Surrogate-model predictions for possibly hypothetical materials (not first-principles results):

With ML-RPBE, we obtain for orthorhombic ScNi$_3$ (0 0 1) (Pmmn) a DFT-RPBE adsorption energy E$_{ads}$ of H of -0.71 eV.

Calculations on trigonal copper(II) selenide (0001) (P3m1) with an ML model of the study of adsorption in HSE06+D4 (starting from r2SCAN's structures) yield a ΔE$_{ads}$ of H (HSE06-D4) of -0.20 eV.

With ML-r2SCAN meta-GGA, we obtain for thallium in hexagonal close-packed cobalt at 500 K a free energy of grain boundary segregation of -0.83 eV.

With ML-r2SCAN+rVV10, we obtain for GeLaMnSe2S (Cmcm) a predicted E$_g$ of 0.21 eV.

Calculations on monoclinic K$_2$PtSe (C2) with ML-r2SCAN meta-GGA yield a predicted E$_g$ of 0.71 eV.

With ML-r2SCAN+rVV10, we obtain for monoclinic Al$_2$GeSe$_3$ (P2$_1$/m) a hole effective mass of 0.57 m₀.

Calculations on a dilute Si solute in Ca (Im-3m) with ML-r2SCAN meta-GGA yield an impurity solution energy relative to its pure element of -0.38 eV.

With ML-HSE06 + spin-orbit coupling, we obtain for the InP/ZnTe$_{0.375}$S$_{0.625}$ heterojunction, coherently strained to (001)-oriented GaAs (remark: this method failed a lab check) a valence-band offset (InP minus ZnS$_{0.625}$Te$_{0.375}$) of 0.13 eV.

With ML-r2SCAN meta-GGA, we obtain for monoclinic Y$_6$C$_2$PSe$_3$ (C2/m) a predicted E$_g$ of 0.00 eV.

Calculations on a cubic LaS(100)/monoclinic Ni$_3$Sn$_4$(100) junction with ML-r2SCAN+rVV10 (remark: this method failed a lab check) yield a work of separation (WoS) of 2.00 J/m².

Calculations on monoclinic TaGaCu (4 0 $\bar{3}$) (C2/m) with ML-r2SCAN meta-GGA yield a work function φ of 4.64 eV.

With ML-r2SCAN+rVV10, we obtain for a-Lu$_{0.52}$Nb$_{0.48}$O$_{1.32}$N$_{0.44}$ (remark: a learned potential made the glass) an energy of formation of -2.89 eV atom⁻¹.

With ML-r2SCAN with HSE06 band edges, we obtain for a neodymium-for-indium substitution in alpha-indium(III) iodate (growth conditions giving the lowest defect formation energy) (remark: further charges may be stable) a defect formation energy E^f for a mid-gap Fermi level of 0.73 eV.

With ML-r2SCAN+rVV10, we obtain for orthorhombic BaLaAuS$_3$ (Pnma) (absolute temperature 300 K) a κ$_L$ (isotopically pure) of 1.15 W/mK.

Calculations on amorphous 74.2SiO$_2$·13.2La$_2$O$_3$·12.6Al$_2$O$_3$ with ML-HSE06 hybrid DFT (remark: a learned potential made the glass) yield a predicted band gap including tail states of 5.71 eV.

Calculations on amorphous La42Ti41Ta17 oxide with ML-r2SCAN meta-GGA (remark: a learned potential made the glass) yield a static dielectric constant of 24.0.

With an ML model of the study of a defect (r2SCAN+rVV10, against HSE06's band edges, with one trapped carrier's self-interaction removed), we obtain for In on the Cd site (In$_{Cd}$) in orthorhombic ordered CdSe$_{0.75}$S$_{0.25}$ (Pmn2$_1$) (remark: further charges may be stable) a formation energy of the defect with the Fermi level at mid-gap, under growth conditions that favour it of -0.49 eV.

With ML-r2SCAN+rVV10, we obtain for the Zn(0001)/Pb-terminated PbTiO$_3$(100) (tetragonal perovskite structure) interface (remark: this method failed a lab check) an interfacial cleavage energy of 0.58 J/m².

With ML-r2SCAN+rVV10, we obtain for orthorhombic Y$_4$SnTe$_7$As (Pma2) a predicted E$_g$ of 0.00 eV.

Calculations on amorphous Hf$_{66}$Ti$_{25}$Ga$_9$ alloy with ML-r2SCAN with HSE06's shift (remark: a learned potential made the glass; this method failed a lab check) yield a predicted Tauc-plot optical bandgap of 2.65 eV.

Calculations on Sr0.5Ca0.5TiO3/NaTaO3 on SrZr0.5Hf0.5O3(001) with an ML model of a dielectric-dependent hybrid + spin-orbit coupling (remark: this method failed a lab check) yield a conduction-band offset (NaTaO$_3$ minus Sr$_{0.5}$Ca$_{0.5}$TiO$_3$) of 0.22 eV.

With ML-r2SCAN meta-GGA, we obtain for orthorhombic Ti$_5$Nb$_3$CuBi$_9$ (Fmm2) an intrinsic resistivity at 300 K of 80 micro-ohm cm.

Calculations on Zn solute in Al at 400 K with ML-r2SCAN meta-GGA yield a free energy of grain boundary segregation of -0.16 eV.

Calculations on an In vacancy defect (Vac$_{In}$) in monoclinic Ra$_8$In$_8$O$_{19}$ (Cm) (under the most favorable growth conditions for the defect) with ML-r2SCAN with HSE06 band edges (remark: further charges may be stable) yield a defect formation energy E^f for a mid-gap Fermi level of 4.12 eV.

Calculations on orthorhombic ScGaSnO$_5$ (Fmm2) with ML-r2SCAN meta-GGA yield a shear modulus of 71 GPa.

With ML-r2SCAN+rVV10, we obtain for Zn2SeS (Pca21) a shear modulus of 32.7 GPa.

With ML-HSE06 + spin-orbit coupling, we obtain for the AlSb$_{0.4375}$As$_{0.5625}$/Al$_{0.6875}$Ga$_{0.3125}$As$_{0.625}$Sb$_{0.375}$ heterojunction, coherently strained to (001)-oriented In$_{0.375}$Ga$_{0.625}$As (remark: this method failed a lab check) a valence-band offset (AlAs$_{0.5625}$Sb$_{0.4375}$ minus Al$_{0.6875}$Ga$_{0.3125}$As$_{0.625}$Sb$_{0.375}$) of -0.10 eV.

With ML-r2SCAN+rVV10, we obtain for the Ru(0001)/Pd$_2$Si(11$\bar{2}$1) (Fe2P structure) interface (remark: this method failed a lab check) an interfacial cleavage energy of 4.03 J/m².

Calculations on a NbPd$_3$/CdS(0001) Schottky contact with ML-r2SCAN with HSE06 band edges (remark: this method failed a lab check) yield a barrier height Φ$_{Bn}$ of 0.07 eV.

With ML-r2SCAN+rVV10, we obtain for K(110) on TiO2(001) (anatase structure) (remark: this method failed a lab check) an interfacial cleavage energy of 1.10 J/m².

With ML-HSE06 + spin-orbit coupling, we obtain for Zn0.625Mg0.375S0.625Se0.375/Al0.625Ga0.375As0.375Sb0.625 on GaSb(001) (remark: this method failed a lab check) a conduction-band offset (Al$_{0.625}$Ga$_{0.375}$As$_{0.375}$Sb$_{0.625}$ minus Zn$_{0.625}$Mg$_{0.375}$S$_{0.625}$Se$_{0.375}$) of 0.47 eV.

Calculations on monoclinic NaSrP$_3$O$_6$N$_3$H$_3$ (C2/m) with ML-r2SCAN meta-GGA yield an ε$_∞$ of 2.65.